Predictions of a model fitted to DFT for possibly hypothetical materials.

With ML-r2SCAN+rVV10, we obtain for AlIn2AsP2 in Cc, No. 9 an estimated derivative of the band gap with respect to ln V of -6.64 eV.
With ML-r2SCAN+rVV10, we obtain for Li6SbAsSe8 in P6322 an estimated derivative of the band gap with respect to ln V of 1.32 eV.
Calculations on the scandium tantalum oxide ScTa7O19 in P-6c2, No. 188 with ML-DFT-r2SCAN yield an estimated derivative of the band gap with respect to ln V of -3.88 eV.
With ML-r2SCAN+U, we obtain for the sodium iron oxide NaFe2O4 in Pmmn, No. 59 an estimated derivative of the band gap with respect to ln V of 0.78 eV.
Calculations on the thallium tungsten oxide TlW2O6 in P21, No. 4 with ML-r2SCAN+U yield an estimated derivative of the band gap with respect to ln V of 2.32 eV.
Calculations on CdCrP2O8 in C2/m, No. 12 with ML-r2SCAN+U yield an estimated derivative of the band gap with respect to ln V of -0.83 eV.
Calculations on CuMgBaSb2O8 in P-1, No. 2 with ML-DFT-r2SCAN yield an estimated derivative of the band gap with respect to ln V of 0.20 eV.
With ML-r2SCAN+U, we obtain for VP4O12 in C2/c an estimated derivative of the band gap with respect to ln V of -0.08 eV.
Calculations on the sodium strontium bismuth oxide NaSr4Bi3O in I4/mcm, No. 140 with ML-r2SCAN+rVV10 yield an estimated derivative of the band gap with respect to ln V of -0.33 eV.
With ML-r2SCAN+rVV10, we obtain for Hg3BeTe4 in I-42m an estimated derivative of the band gap with respect to ln V of -3.41 eV.
With ML-r2SCAN+U+rVV10, we obtain for the potassium nickel bromide K4NiBr6 in R-3c, No. 167 an estimated derivative of the band gap with respect to ln V of 0.38 eV.
With ML-r2SCAN+rVV10, we obtain for the sodium bromide NaBr in P4/nmm, No. 129 an estimated derivative of the band gap with respect to ln V of -2.76 eV.
Calculations on Mg3GeO in Pnma, No. 62 with ML-DFT-r2SCAN yield an estimated derivative of the band gap with respect to ln V of -0.05 eV.
With ML-r2SCAN+U, we obtain for SbNiO4 in I41md, No. 109 an estimated derivative of the band gap with respect to ln V of -0.52 eV.
With ML-r2SCAN+rVV10, we obtain for MoO2F2 in Cmcm, No. 63 an estimated derivative of the band gap with respect to ln V of 1.34 eV.
With ML-DFT-r2SCAN, we obtain for AgFeH2P2O8 in P21/c, No. 14 an estimated derivative of the band gap with respect to ln V of 0.33 eV.
Calculations on Bi9VNa2Ba12O3 in I4/mcm, No. 140 with ML-r2SCAN+rVV10 yield an estimated derivative of the band gap with respect to ln V of 0.40 eV.
Calculations on Co4V4Mn3HfO24 in P21/c, No. 14 with ML-r2SCAN+U yield an estimated derivative of the band gap with respect to ln V of -1.36 eV.
Calculations on Sc3SrC3N6F5 in P2, No. 3 with ML-DFT-r2SCAN yield an estimated derivative of the band gap with respect to ln V of -0.92 eV.
With ML-r2SCAN+rVV10, we obtain for LiGe4AlSe8 in P-42m, No. 111 an estimated derivative of the band gap with respect to ln V of 2.34 eV.
Calculations on the barium indium oxide BaIn2O4 in P4/n, No. 85 with ML-DFT-r2SCAN yield an estimated derivative of the band gap with respect to ln V of -2.95 eV.
With ML-r2SCAN+U, we obtain for VMn3Y6Sb3O22 in P21/m, No. 11 an estimated derivative of the band gap with respect to ln V of 4.51 eV.
Calculations on Mg3AsN in P4/mbm, No. 127 with ML-DFT-r2SCAN yield an estimated derivative of the band gap with respect to ln V of -0.49 eV.
With ML-r2SCAN+rVV10, we obtain for the lead lanthanum selenide PbLa2Se4 in P-1, No. 2 an estimated derivative of the band gap with respect to ln V of 3.24 eV.
Calculations on Li7PN4 in P42/nmc, No. 137 with ML-DFT-r2SCAN yield an estimated derivative of the band gap with respect to ln V of -2.53 eV.
With ML-DFT-r2SCAN, we obtain for Mn2Y3La9Se18S2 in Cmm2, No. 35 an estimated derivative of the band gap with respect to ln V of 3.13 eV.
Calculations on the rubidium molybdenum nitride Rb5Mo2N7 in P-1, No. 2 with ML-DFT-r2SCAN yield an estimated derivative of the band gap with respect to ln V of -1.28 eV.
Calculations on SiTe7As3P in P1 with ML-r2SCAN+rVV10 yield an estimated derivative of the band gap with respect to ln V of 2.61 eV.
With ML-DFT-r2SCAN, we obtain for the lanthanum scandium tantalum oxide La2ScTaO7 in Imma, No. 74 an estimated derivative of the band gap with respect to ln V of -0.43 eV.
Calculations on Pr7BiO8I8 in P4mm with ML-DFT-r2SCAN (remark: 4f levels left out) yield an estimated derivative of the band gap with respect to ln V of -0.44 eV.
With ML-r2SCAN+rVV10, we obtain for Nb3IrSi2Se4S2 in P3m1 an estimated derivative of the band gap with respect to ln V of 1.42 eV.
With ML-DFT-r2SCAN, we obtain for the strontium gallium sulfide SrGaS2 in P-4m2, No. 115 an estimated derivative of the band gap with respect to ln V of 1.43 eV.